Task: estimate the ML-r2SCAN+rVV10 result for the (110) surface of PdTe2 [Cmce].
Answer: work function Φ 4.92 eV